Surrogate-model predictions for known or invented materials

Q: What does ML-r2SCAN, quasi-harmonic to first order give for Ta5Ge (space group No. 165)?
A: The direction-averaged linear expansion coefficient αL(300 K) computed with the r2SCAN functional is 6.9 ppm/K.

Task: estimate the ML-r2SCAN, quasi-harmonic to first order result for La4Zn3Ge6Pd (space group No. 121).
Answer: direction-averaged linear expansion coefficient αL(300 K) computed with the r2SCAN functional 13.7 ppm/K

Task: estimate the ML-r2SCAN, quasi-harmonic to first order result for Ca5Si3Ge2Rh5N5 (space group No. 8).
Answer: direction-averaged linear expansion coefficient αL(300 K) computed with the r2SCAN functional 8.7 ppm/K

Task: estimate the ML-r2SCAN+rVV10 result for MgZn2HgS4 (space group No. 160).
Answer: mean linear CTE at 300 K 5.5 ppm/K

Q: What does ML-r2SCAN+rVV10, quasi-harmonic to first order give for BiGeTe2 (space group No. 164)?
A: The direction-averaged linear expansion coefficient αL(300 K) computed with the r2SCAN functional is 17.4 ppm/K.

Task: estimate the ML-r2SCAN+rVV10, quasi-harmonic to first order result for Zn2HfO4 (space group No. 14).
Answer: direction-averaged linear expansion coefficient αL(300 K) computed with the r2SCAN functional 5.3 ppm/K

Task: estimate the ML-r2SCAN+rVV10, quasi-harmonic to first order result for C14H15N3OS (space group No. 4).
Answer: direction-averaged linear expansion coefficient αL(300 K) computed with the r2SCAN functional 22.1 ppm/K

Task: estimate the ML-DFT-r2SCAN result for Pd3Si (space group No. 82).
Answer: mean linear CTE at 300 K 11.9 ppm/K

Q: What does ML-r2SCAN, quasi-harmonic to first order give for TlIn3S6 (space group No. 163)?
A: The direction-averaged linear expansion coefficient αL(300 K) computed with the r2SCAN functional is 12.7 ppm/K.

Q: What does ML-DFT-r2SCAN give for RuGe (space group No. 221)?
A: The mean linear CTE at 300 K is 11.0 ppm/K.

Q: What does ML-r2SCAN+U give for rhombohedral perovskite LaNiO3?
A: The mean linear CTE at 300 K is 10.2 ppm/K.

Task: estimate the ML-DFT-r2SCAN result for Zr3SiGe2Pd2Pt (space group No. 12).
Answer: mean linear CTE at 300 K 9.1 ppm/K

Q: What does ML-r2SCAN, quasi-harmonic to first order give for Cu3Pb (space group No. 59)?
A: The direction-averaged linear expansion coefficient αL(300 K) computed with the r2SCAN functional is 22.7 ppm/K.

Q: What does ML-r2SCAN, quasi-harmonic to first order give for Ca2NiRh4B4 (space group No. 69)?
A: The direction-averaged linear expansion coefficient αL(300 K) computed with the r2SCAN functional is 8.2 ppm/K.

Task: estimate the ML-DFT-r2SCAN result for Hf9Sc6Ge2N12 (space group No. 147).
Answer: mean linear CTE at 300 K 7.5 ppm/K

Task: estimate the ML-r2SCAN, quasi-harmonic to first order result for TaV3C2 (space group Imma).
Answer: direction-averaged linear expansion coefficient αL(300 K) computed with the r2SCAN functional 5.0 ppm/K

Task: estimate the ML-r2SCAN, quasi-harmonic to first order result for Y4Ni6Pd5 (space group I4/mmm).
Answer: direction-averaged linear expansion coefficient αL(300 K) computed with the r2SCAN functional 12.4 ppm/K

Task: estimate the ML-r2SCAN, quasi-harmonic to first order result for Th2N2Bi (space group No. 15).
Answer: direction-averaged linear expansion coefficient αL(300 K) computed with the r2SCAN functional 7.8 ppm/K

Q: What does ML-r2SCAN, quasi-harmonic to first order give for NbFeSi2 (space group No. 4)?
A: The direction-averaged linear expansion coefficient αL(300 K) computed with the r2SCAN functional is 8.2 ppm/K.

Task: estimate the ML-r2SCAN, quasi-harmonic to first order result for Zr2Ge (space group I4/mcm).
Answer: direction-averaged linear expansion coefficient αL(300 K) computed with the r2SCAN functional 7.7 ppm/K

Q: What does ML-r2SCAN, quasi-harmonic to first order give for Y3BS2 (space group Fddd)?
A: The direction-averaged linear expansion coefficient αL(300 K) computed with the r2SCAN functional is 9.4 ppm/K.

Task: estimate the ML-r2SCAN, quasi-harmonic to first order result for SrHf(BO3)2 (space group No. 148).
Answer: direction-averaged linear expansion coefficient αL(300 K) computed with the r2SCAN functional 4.8 ppm/K

Q: What does ML-DFT-r2SCAN give for MnFeN2 (space group No. 122)?
A: The mean linear CTE at 300 K is 3.8 ppm/K.

Task: estimate the ML-r2SCAN, quasi-harmonic to first order result for Na7Sr8Mg9 (space group No. 164).
Answer: direction-averaged linear expansion coefficient αL(300 K) computed with the r2SCAN functional 27.3 ppm/K